Properties predicted by machine learning for possibly hypothetical materials:

ML-DFT-r2SCAN run on NiSb on InGaP2(001) finished: interface energy = 0.79 J/m2
ML-DFT-r2SCAN run on YS on CdSe(000-1) finished: interface energy = -0.85 J/m2